Rough figures, taken from calculations and perturbed at random.

For the top of the highest hop in which the guest moves for Mo migration by the vacancy mechanism in CoSi2 (Fm-3m, fluorite-type, on Co's site, paired with a vacancy of Co), the approximate r2SCAN meta-GGA value is about 2.6 eV.
Approximate r2SCAN meta-GGA top of the highest hop in which the guest moves for diffusion of the Cl_Se-Va_Se complex in zinc(II) selenide (ZnSe) (3+ charge state) (remark: The guest and the vacancy have formal charges of one sign, so they may repel, and be kept together only by the definition): about 0.7 eV.
The top of the highest hop in which the guest moves obtained with approximate r2SCAN meta-GGA for diffusion of the W_Au-Va_Au complex in gold (Au) is 1.31 eV.
The top of the highest hop in which the guest moves for diffusion of the In_Hf-Va_Hf complex in polar orthorhombic hafnium dioxide (Pca2_1, No. 29, 5- charge state) (remark: The guest and the vacancy have formal charges of one sign, so they may repel, and be kept together only by the definition; The r2SCAN search in 96 sites also met a path whose top is at only about 2.2 eV), according to approximate r2SCAN meta-GGA, is 2.45 eV.
For diffusion of the Ta_Ti-Va_Ti complex in rutile titania (P4_2/mnm, No. 136, 3- charge state), the top of the highest hop in which the guest moves at the approximate HSE06 hybrid DFT level of theory is 2.05 eV.
Our approximate r2SCAN meta-GGA estimate of the top of the highest hop in which the guest moves for diffusion of the Re_Ni-Va_Ni complex in nickel (Ni) is 1.78 eV.
In the case of diffusion of the N_O-Va_O complex in bixbyite scandium(III) oxide (Ia-3, No. 206, 1+ charge state), the top of the highest hop in which the guest moves from approximate HSE06 hybrid DFT is 1.59 eV.
Applied to diffusion of the Ag_Ta-Va_Ta complex in rock-salt tantalum monocarbide (Fm-3m, No. 225) (remark: The lowest form has the vacancy as far from the guest as the definition allows, so they may repel, and be kept together only by the definition), approximate r2SCAN meta-GGA gives the top of the highest hop in which the guest moves as 1.29 eV.
The predicted top of the highest hop in which the guest moves for As migration by the vacancy mechanism in Si3N4 (P63/m, β-phase, on N's site, paired with a vacancy of N, charge +1), using approximate r2SCAN meta-GGA, is about 3.8 eV.
For diffusion of the S_O-Va_O complex in zinc(II) oxide (ZnO) (neutral charge state) (remark: In r2SCAN, at the highest saddle, a mostly filled level lies 0.18 eV above the host's conduction edge, so with that method's gap the defect may not hold this charge there), the top of the highest hop in which the guest moves expected from approximate r2SCAN meta-GGA is about 2.82 eV.
For diffusion of the Si_W-Va_W complex in tungsten (W), we find the approximate r2SCAN meta-GGA top of the highest hop in which the guest moves to be 0.10 eV.
For Al migration by the vacancy mechanism in GaN (P63mc, wurtzite, on Ga's site, paired with a vacancy of Ga, charge -3), the top of the highest hop in which the guest moves expected from approximate r2SCAN meta-GGA is 2.55 eV.
Here the top of the highest hop in which the guest moves for diffusion of the Mg_Zn-Va_Zn complex in zinc(II) selenide (ZnSe) (2- charge state) is given by approximate HSE06 hybrid DFT as 0.8 eV.
For diffusion of the Pd_Rh-Va_Rh complex in metallic rhodium (Rh), the approximate r2SCAN meta-GGA top of the highest hop in which the guest moves is about 0.80 eV.
Within the approximate r2SCAN meta-GGA approximation, the top of the highest hop in which the guest moves for Cl migration by the vacancy mechanism in WS2 (P63/mmc, bulk 2H, on S's site, paired with a vacancy of S, charge +1) (remark: At the highest saddle the closed shell isn't the lowest electronic state) takes the value about 3.08 eV.
When diffusion of the F_O-Va_O complex in polar orthorhombic hafnium dioxide (Pca2_1, No. 29, 3+ charge state) (remark: The guest and the vacancy have formal charges of one sign, so they may repel, and be kept together only by the definition) is treated with approximate r2SCAN meta-GGA, the top of the highest hop in which the guest moves is 0.7 eV.
With the approximate HSE06 hybrid DFT functional, the top of the highest hop in which the guest moves for Se migration by the vacancy mechanism in InP (F-43m, zinc-blende, on P's site, paired with a vacancy of P, charge +2) (remark: The guest and the vacancy have formal charges of one sign, so they may repel, and be kept together only by the definition) works out to about 2.08 eV.
The top of the highest hop in which the guest moves that approximate HSE06 hybrid DFT assigns to diffusion of the Sc_Hf-Va_Hf complex in monoclinic hafnium dioxide (P2_1/c, No. 14, 5- charge state) (remark: The guest and the vacancy have formal charges of one sign, so they may repel, and be kept together only by the definition) is about 2.23 eV.
